Neural-network predictions for possibly hypothetical materials (not calculations):

Y$_{9}$Ga$_{12}$Fe$_{4}$Pt$_{3}$Au$_{28}$(11$\bar{2}$0) surface [P3m1, no. 156] by ML-r2SCAN meta-GGA => adsorption energy of OOH calculated with the r²SCAN functional 2.23 eV
calcium-tantalum-copper amorphous alloy (76 at.% Ca, 16 at.% Ta and 8 at.% Cu) by ML-r2SCAN meta-GGA (remark: a learned potential made the glass) => mass density (ρ) 2.78 g/cc
MgSi2Al2O8 [P-1], (010) surface by ML-r2SCAN+rVV10 => ionization potential 7.39 eV
junction between In$_{0.5}$Ga$_{0.5}$As$_{0.9375}$Sb$_{0.0625}$ and GaSb, pseudomorphic on GaSb(001) by ML-HSE06 + SOC (remark: this method failed a lab check) => conduction-band offset (GaSb minus In$_{0.5}$Ga$_{0.5}$As$_{0.9375}$Sb$_{0.0625}$) 0.82 eV
Pt3Sn(111) on KMgF3(110) (cubic perovskite structure) by ML-r2SCAN+rVV10 (remark: this method failed a lab check) => ideal work of separation 0.51 J m⁻²
K6CoS4 [P63mc] by ML-r2SCAN+rVV10 => hole effective mass m$_{h}$* 19.7 mₑ
amorphous Si76Sc18Ta6 oxynitride with 18% N by ML-r2SCAN meta-GGA (remark: a learned potential made the glass) => E$_{form}$ -2.64 eV atom⁻¹
TlSiClO$_{3}$F(012) surface [P1, no. 1], from the bulk band edges by ML-r2SCAN meta-GGA => ionization potential 7.68 eV
Na$_{2}$PbS$_{2}$ [C2/c, no. 15] by an ML model of an optimally tuned hybrid with spin-orbit coupling => predicted band-gap energy 2.68 eV
Pnma MoO3(100) on Cmcm ScGe2(010) by ML-r2SCAN+rVV10 (remark: this method failed a lab check) => ideal work of separation 2.44 J m⁻²
Li2Ti2VN5 [Cc], neutral N vacancy, N-rich by ML-r2SCAN meta-GGA => energy of formation 1.72 eV
I4$_{1}$md NbAs(001) on F$\bar{4}$3m ZnSe(110) by ML-r2SCAN+rVV10 with HSE06 band edges (remark: this method failed a lab check) => Φ$_{Bn}$ 0.71 eV
R$\bar{3}$m PtCoO$_{2}$(0001) on 4H SiC(0001)A by ML-r2SCAN+rVV10 with HSE06 band edges (remark: this method failed a lab check) => Φ$_{Bn}$ 1.85 eV
SrZn$_{5}$ [P6/mmm, no. 191], neutral strontium vacancy (V$_{\mathrm{Sr}}$), Sr-rich by ML-r2SCAN meta-GGA => energy of formation 2.46 eV
amorphous Si52Ta22Al20Sr6 oxide by ML-r2SCAN meta-GGA (remark: a learned potential made the glass) => E$_{form}$ -2.99 eV atom⁻¹
KNa3Hg4 [Pmma], (001) surface by ML-r2SCAN meta-GGA => surface energy per unit area 0.26 J m⁻²
MgTiPt$_{2}$ [P4/mmm, no. 123] by ML-r2SCAN meta-GGA => Drude plasma energy ħΩ_p 5.12 eV
amorphous aluminum-silicon-tellurium-selenium (7 at.% Al, 11 at.% Si, 54 at.% Te and 28 at.% Se) by ML-r2SCAN with HSE06's shift (remark: a learned potential made the glass; this method failed a lab check) => predicted Tauc gap energy E$_{T}$ 0.85 eV
Zr$_{2}$NiCoGa$_{2}$ [Cmcm, no. 63] by ML-r2SCAN meta-GGA (remark: without LO-TO splitting) => maximum zone-center phonon frequency (no LO-TO splitting) 275 cm^-1
Ni(111)–PbO(001) (litharge structure) interface by ML-r2SCAN+rVV10 (remark: this method failed a lab check) => ideal work of separation 0.97 J m⁻²
La8Hf5TiFe5Cu2 [Amm2], (104) surface by ML-r2SCAN meta-GGA => electron work function 2.95 eV
TlCoYCl$_{6}$ [C2, no. 5] by ML-r2SCAN+U+rVV10 => hole effective mass m$_{h}$* 2.41 mₑ
amorphous Hf51Sc21Ni20Si8 oxide by ML-r2SCAN with HSE06's shift (remark: a learned potential made the glass; this method failed a lab check) => predicted Tauc gap energy E$_{T}$ 5.01 eV
a-Hf$_{29.7}$Ca$_{2.4}$Si$_{2}$O$_{65.9}$ by ML-r2SCAN+rVV10 (remark: a learned potential made the glass) => modulus of elasticity 139 GPa
film of Fm$\bar{3}$m Na$_{2}$Te(111) on P4$_{2}$/mnm SnO$_{2}$(101) by ML-r2SCAN+rVV10 with HSE06 band edges => valence-band offset (Na$_{2}$Te minus SnO$_{2}$) 2.03 eV
CsKSb$_{2}$Cl$_{2}$F$_{6}$ [Pbca, no. 61] by ML-r2SCAN meta-GGA (remark: without LO-TO splitting) => maximum zone-center phonon frequency (no LO-TO splitting) 577 cm^-1
RbY$_{3}$Al$_{2}$Si$_{20}$ [P$\bar{3}$m1, no. 164] by ML-r2SCAN meta-GGA => G 49 GPa
Cs8Na8Hg8Te7Se [P-4] by ML-G0W0 with spin-orbit coupling => predicted band-gap energy 2.20 eV
Mn$_{3}$Cr$_{3}$W$_{2}$O$_{16}$ [Pmma, no. 51] by ML-r2SCAN+U (remark: without LO-TO splitting) => maximum zone-center phonon frequency (no LO-TO splitting) 871 cm^-1
Ta$_{2}$Se contact to monolayer α-In$_{2}$Se$_{3}$ (tetrahedral In down) by ML-r2SCAN+rVV10 with HSE06 band edges (remark: this method failed a lab check) => Φ$_{Bn}$ 0.13 eV
CaAg$_{6}$Ga$_{4}$(0001) surface [P$\bar{6}$m2, no. 187] by ML-r2SCAN meta-GGA => electron work function 3.62 eV
Ca$_{2}$Ni$_{3}$LiSi$_{4}$ [P$\bar{4}$m2, no. 115] by ML-r2SCAN meta-GGA => Drude plasma energy ħΩ_p 4.84 eV